Rough figures, taken from calculations and perturbed at random

A Ta-for-Hf substitution complexed with a F-for-O substitution (Ta_Hf–F_O) in ordered Hf0.5Zr0.5O2 (No. 7) (ordered alloy) was studied in approximate HSE06, where its (2+/1+) charge transition level above the VBM equals 4.59 eV.

Within approximate HSE06, a Li-for-Zn substitution complexed with an In-for-Zn substitution (Li_Zn–In_Zn) in wurtzite zinc oxide (No. 186) (remark: a level of Li_Zn(0) may be missing; Li_Zn probably holds its hole too weakly here) is found to have a binding energy of the complex for neutral pair from neutral constituents (energy released on pairing) of 2.92 eV.

Br_i migration in cadmium telluride (CdTe) (No. 216) (zinc-blende, 1- charge state) was studied in approximate r2SCAN, where its migration barrier in all three dimensions equals 0.52 eV.

A N monovacancy (V_N) in disilicon dinitride oxide (Si2N2O) (No. 36) was studied in approximate HSE06 (remark: v_N(+3) can rearrange into a lower defect; v_N can rearrange into a lower defect), where its (3+/1+) charge transition level below the CBM equals 5.86 eV.

A P monovacancy complexed with a Si-for-In substitution (V_P–Si_In) in zinc-blende indium phosphide (No. 216) was studied in approximate HSE06 (remark: at or just beyond a band edge in HSE06), where its acceptor ionization energy (0/1−) equals 1.37 eV.

Within approximate r2SCAN, C_i migration in silicon nitride (Si3N4) (No. 176) (β-phase, 2- charge state) is found to have a migration barrier E_m in the [0 0 1] direction of 1.96 eV.

Within approximate HSE06, an Y-for-Hf substitution complexed with a N-for-O substitution (Y_Hf–N_O) in m-hafnia (remark: the host may rearrange around N_O–Y_Hf(+5); N_O–Y_Hf(+5) may not be converged) is found to have a (5+/4+) charge transition level above the VBM of 0.58 eV.

An O-for-As substitution complexed with a B-for-Ga substitution (O_As–B_Ga) in zinc-blende gallium arsenide (No. 216) was studied in approximate HSE06, where its binding energy of the complex for p-type limit, E_F = E_v (energy released on pairing) equals 0.07 eV.

Within approximate HSE06, Cd on Ga's site next to a vacancy of N in wurtzite GaN (P63mc) is found to have a binding energy of the complex for Cd_Ga (q = 0) + V_N (q = +2) ⇌ (Cd_Ga-V_N) (q = +2) (energy released on pairing) of 1.97 eV.

Within approximate HSE06, H in an interstitial position complexed with a Zn-for-Ga substitution (H_i–Zn_Ga) in β-gallium(III) oxide is found to have a binding energy of the complex for Zn_Ga (q = -1) + H_i (q = +1) ⇌ (Zn_Ga-H_i) (q = 0) (energy released on pairing) of 0.85 eV.

Within approximate HSE06, a Sc-for-Si substitution complexed with a B-for-C substitution (Sc_Si–B_C) in 4H-silicon carbide (remark: B_C–Sc_Si can rearrange into a lower defect) is found to have a (1−/2−) charge transition level above the VBM of 2.01 eV.

Within approximate r2SCAN, Cl_i migration in germania (GeO2) (No. 152) (α-quartz, 1+ charge state) is found to have a migration barrier E_m in the [0 0 1] direction of 0.95 eV.